Properties predicted by machine learning for possibly hypothetical materials (not calculations).

Crystal, Theory, Remark, Result
tetragonal ZnSnP2(110) on top of hexagonal WSe2(0001), ML-r2SCAN+rVV10 with HSE06 band edges, -, valence band offset Ev(ZnSnP2) − Ev(WSe2) -0.37 eV
"orthorhombic InS(010) on top of cubic SrN2O6(110), lattice match 2", ML-r2SCAN+rVV10 with HSE06 band edges, -, valence band offset Ev(InS) − Ev(SrN2O6) 3.31 eV
rock-salt LiF(100) on top of orthorhombic Si2CN4(100), ML-r2SCAN+rVV10 with HSE06 band edges, -, valence band offset Ev(LiF) − Ev(Si2CN4) -3.47 eV
cubic Ge(100) on top of cubic ScPtSb(110), ML-r2SCAN+rVV10 with HSE06 band edges, -, valence band offset Ev(Ge) − Ev(ScPtSb) -0.20 eV
rhombohedral BaTiO3(11-20) on top of hexagonal MoS2(0001), ML-r2SCAN+rVV10 with HSE06 band edges, -, valence band offset Ev(BaTiO3) − Ev(MoS2) -1.51 eV
P4mm BaTiO3(110) on Pmc21 ScAlN2(010) [wurtzite (10-10)], ML-r2SCAN+rVV10 with HSE06 band edges, -, valence band offset Ev(BaTiO3) − Ev(ScAlN2) -2.33 eV
PbFCl-type BaHCl(101) on top of monoclinic BaBiO3(10-1), ML-r2SCAN+rVV10 with HSE06 band edges, -, valence band offset Ev(BaHCl) − Ev(BaBiO3) -1.35 eV
P4/nmm AgLaOS(001) on P42/nmc HfO2(001), ML-r2SCAN+rVV10 with HSE06 band edges, -, valence band offset Ev(AgLaOS) − Ev(HfO2) 4.22 eV
fluorite CaF2(110) on top of rhombohedral SrNiF6(11-20), ML-r2SCAN+rVV10 with HSE06 band edges, -, valence band offset Ev(CaF2) − Ev(SrNiF6) 1.13 eV
P42/nmc HfO2(001) on Fd-3m Mg2GeO4(110), ML-r2SCAN+rVV10 with HSE06 band edges, -, valence band offset Ev(HfO2) − Ev(Mg2GeO4) -0.03 eV
P4/nmm SmSF(001) on Imma SiB3(100), ML-r2SCAN+rVV10 with HSE06 band edges, 4f levels left out, valence band offset Ev(SmSF) − Ev(SiB3) -1.08 eV
P-3m1 MgI2(0001) on Fm-3m KBr(100), ML-r2SCAN+rVV10 with HSE06 band edges, -, valence band offset Ev(MgI2) − Ev(KBr) -0.06 eV
cubic KTaO3(110) on top of cubic GaSb(110), ML-r2SCAN+rVV10 with HSE06 band edges, -, valence band offset Ev(KTaO3) − Ev(GaSb) -3.78 eV
cubic Ca3BiN(100) on top of rhombohedral NaYS2(10-14), ML-r2SCAN+rVV10 with HSE06 band edges, -, valence band offset Ev(Ca3BiN) − Ev(NaYS2) 2.99 eV
"hexagonal InGaO3(11-20) on top of hexagonal WSe2(0001), lattice match 2", ML-r2SCAN+rVV10 with HSE06 band edges, -, valence band offset Ev(InGaO3) − Ev(WSe2) -1.70 eV
Fd-3m Gd2Sn2O7(110) on F-43m ZnSe(110), ML-r2SCAN+rVV10 with HSE06 band edges, 4f levels left out, valence band offset Ev(Gd2Sn2O7) − Ev(ZnSe) -1.93 eV
trigonal MgO2H2(0001) on top of cubic GaAs(111)B, ML-r2SCAN+rVV10 with HSE06 band edges, -, valence band offset Ev(MgO2H2) − Ev(GaAs) -3.97 eV
trigonal Si3N4(10-10) on top of tetragonal BaSe3(100), ML-r2SCAN+rVV10 with HSE06 band edges, -, valence band offset Ev(Si3N4) − Ev(BaSe3) -1.19 eV
rhombohedral LaSb5O12(10-14) on top of c-BN(110), ML-r2SCAN+rVV10 with HSE06 band edges, -, valence band offset Ev(LaSb5O12) − Ev(BN) -1.02 eV
chalcopyrite AgInTe2(110) on top of TiO2(100) [P4_2/mnm], ML-r2SCAN+rVV10 with HSE06 band edges, -, valence band offset Ev(AgInTe2) − Ev(TiO2) 2.72 eV
"hexagonal GdInO3(10-10) on top of cubic NaCl(100), lattice match 2", ML-r2SCAN+rVV10 with HSE06 band edges, 4f levels left out, valence band offset Ev(GdInO3) − Ev(NaCl) 1.02 eV
rhombohedral CaCO3(21-34) on top of α-BiTaO4(010), ML-r2SCAN+rVV10 with HSE06 band edges, -, valence band offset Ev(CaCO3) − Ev(BiTaO4) -0.83 eV
"monoclinic V2O5(001) on top of rhombohedral Ba2PCl(0001), lattice match 2", ML-r2SCAN+rVV10 with HSE06 band edges, -, valence band offset Ev(V2O5) − Ev(Ba2PCl) -2.34 eV
P63/mmc Sc2O2S(0001) on I-4 Cu2ZnSnS4(001), ML-r2SCAN+rVV10 with HSE06 band edges, -, valence band offset Ev(Sc2O2S) − Ev(Cu2ZnSnS4) -1.02 eV